Estimates, from a fitted model

BeGeP2 shows an ML-estimated band-gap energy of around 1.9 electronvolts. Take the ML-estimated modulus of rigidity of Rh₂TiZnSb₂ to be 51 GPa.